Source of all values: a machine-learned model estimating the named method's output, not calculations or measurements. Some random noise has been added.

If ML-predicted HSE06 is used for Bi occupying one O site as a nearest neighbour of Au at an interstitial site in Cu2O (Pn-3m), the resulting defect binding energy (pair and separate parts all uncharged, positive means bound) is 1.1 eV.
ML-predicted HSE06 | the first-neighbour pair formed by substitutional Sb on the Si site and H at a site normally held by N in β-Si3N4 (remark: all defects neutral) | defect-pair binding energy | about 5.03 eV
Within ML-predicted HSE06, the defect-pair binding energy (all species neutral, positive for attraction) for TiO2 (P42/mnm) containing Ga on the Ti sublattice and an interstitial Sc atom as nearest neighbours comes to 3.72 eV.
The ML-predicted HSE06 value of the neutral binding energy (referenced to the two isolated neutral defects, positive if pairing is favoured) for substitutional Br on the N site as a nearest neighbour of As on the Si sublattice in β-Si3N4 is about 2.8 eV.
If you need the defect-pair binding energy for one vanadium atom in place of a host B atom and the C interstitial side by side in BN (F-43m) (remark: all defects neutral), ML-predicted HSE06 gives about 3.1 eV.
For the nearest-neighbour pair of an interstitial Co atom and H substituting for N in cubic BN, the ML-predicted HSE06 neutral-state binding energy is about 7.4 eV.
This section concerns zinc-blende GaSb containing the Au_i defect and one Li atom in an interstitial position as nearest neighbours, whose neutral-pair binding energy in ML-predicted HSE06 is 0.88 eV.
The predicted neutral-state binding energy for a defect pair in rutile SnO2 with a single Cl interstitial next to Mo at a site normally held by Sn, using ML-predicted HSE06, is 1.6 eV.
For Bi occupying one O site immediately neighbouring one Cr atom in place of a host Cu atom in Cu2O (Pn-3m), the association energy (energy released on pairing, with all species neutral) expected from ML-predicted HSE06 is 1.2 eV.
Based on ML-predicted HSE06, the binding energy (cost of moving the two defects far apart, all species neutral) for the Pd_Ge substitutional defect paired with the Sb_O substitutional defect at nearest-neighbour distance in GeO2 (P3121) is estimated at 4.46 eV.
As for a defect pair in InP with an extra Sc atom between lattice sites next to a single In vacancy, the pair binding strength (energy by which the neutral pair lies below its separate neutral constituents) with ML-predicted HSE06 comes out at 4.5 eV.
In this work, the defect-pair binding energy (all species neutral, positive for attraction) for one Ru atom in an interstitial position and substitutional Ru on the Sc site side by side in bixbyite Sc2O3 at the ML-predicted HSE06 level is 0.3 eV.
For the Ag interstitial and the Mo-on-B substitution in adjacent positions in the bulk hexagonal BN lattice (remark: all defects neutral), we find the ML-predicted HSE06 defect-pair binding energy to be 1.6 eV.
